Machine-learning estimates for real and hypothetical materials.

With ML-r²SCAN with HSE06 band edges, we obtain for vanadium on top of c-BN (001) (remark: this method failed a lab check) an electron barrier of 3.02 eV.